Within ML-r²SCAN+rVV10 shifted to the HSE06 gap, Cs2 Ni1 P2 (Cmcm) is found to have a birefringence value (Δn) at λ = 589 nm of 0.88. Within ML-r²SCAN+rVV10 shifted to the HSE06 gap, Ba1 S6 Ta2 (C2/m) is found to have a birefringence value (Δn) at λ = 589 nm of 0.53. Within ML-r²SCAN+U shifted to the HSE06 gap, Hf1 Mn1 O5 Sr2 (P4_2/mmc) is found to have a birefringence value (Δn) at λ = 589 nm of 0.033. C6H12BaO12Se2 (P-1) was studied in ML-r²SCAN+rVV10 shifted to the HSE06 gap, where its birefringence value (Δn) at λ = 589 nm equals 0.211. C32H30Sn2 (P-1) was studied in ML-r²SCAN+rVV10 shifted to the HSE06 gap, where its birefringence value (Δn) at λ = 589 nm equals 0.223. Within ML-r²SCAN+rVV10 shifted to the HSE06 gap, C20H34Cl4O4S2 (P-1) is found to have a birefringence value (Δn) at λ = 589 nm of 0.149. Within ML-r²SCAN+U shifted to the HSE06 gap, Co2 O8 Sr1 Te2 (C2/m) is found to have a birefringence value (Δn) at λ = 589 nm of 0.128. GdTeBr (Pmmn) was studied in ML-r²SCAN+rVV10 shifted to the HSE06 gap, where its birefringence value (Δn) at λ = 589 nm equals 0.52. Within ML-r²SCAN+rVV10 shifted to the HSE06 gap, Cl2 I1 Tl1 (R-3m) is found to have a birefringence value (Δn) at λ = 589 nm of 0.73. Within ML-r²SCAN shifted to the HSE06 gap, Ag1 Al1 Ba1 F6 (P-31c) is found to have a birefringence value (Δn) at λ = 589 nm of 0.0067. Within ML-r²SCAN+rVV10 shifted to the HSE06 gap, Br2 H1 Hg1 Tl1 (P2_1/m) is found to have a birefringence value (Δn) at λ = 589 nm of 0.175. Within ML-r²SCAN+rVV10 shifted to the HSE06 gap, Br5 Cl1 K2 Tc1 (C2/m) is found to have a birefringence value (Δn) at λ = 589 nm of 0.116. Within ML-r²SCAN shifted to the HSE06 gap, Ga1 Li3 O5 Sn1 (Cc) is found to have a birefringence value (Δn) at λ = 589 nm of 0.029. Cs2 O6 Pu1 Sr2 (C2/m) was studied in ML-r²SCAN shifted to the HSE06 gap, where its birefringence value (Δn) at λ = 589 nm equals 0.101. MnTiCl6 (C2/m) was studied in ML-r²SCAN+U+rVV10 shifted to the HSE06 gap, where its birefringence value (Δn) at λ = 589 nm equals 0.25. F6 Ga1 Pb1 Tl1 (P312) was studied in ML-r²SCAN shifted to the HSE06 gap, where its birefringence value (Δn) at λ = 589 nm equals 0.0238. K4 O3 Zn1 (Cc) was studied in ML-r²SCAN shifted to the HSE06 gap, where its birefringence value (Δn) at λ = 589 nm equals 0.074. Br2 Cl4 Rb2 Se1 (I4/mmm) was studied in ML-r²SCAN+rVV10 shifted to the HSE06 gap, where its birefringence value (Δn) at λ = 589 nm equals 0.45. Within ML-r²SCAN shifted to the HSE06 gap, Li2CdMgF6 (P1) is found to have a birefringence value (Δn) at λ = 589 nm of 0.0097. Within ML-r²SCAN+rVV10 shifted to the HSE06 gap, Ba1 Sn2 Te3 (C2/c) is found to have a birefringence value (Δn) at λ = 589 nm of 1.29. Within ML-r²SCAN+rVV10 shifted to the HSE06 gap, Cu2 Se4 Tl1 V1 (Ama2) is found to have a birefringence value (Δn) at λ = 589 nm of 0.28. Within ML-r²SCAN+rVV10 shifted to the HSE06 gap, H8 N12 O2 (P2_1/c) is found to have a birefringence value (Δn) at λ = 589 nm of 0.31. Within ML-r²SCAN+rVV10 shifted to the HSE06 gap, FeSeBr (Pnma) is found to have a birefringence value (Δn) at λ = 589 nm of 0.74. RbLi2PbF5 (P4/mmm) was studied in ML-r²SCAN shifted to the HSE06 gap, where its birefringence value (Δn) at λ = 589 nm equals 0.0126.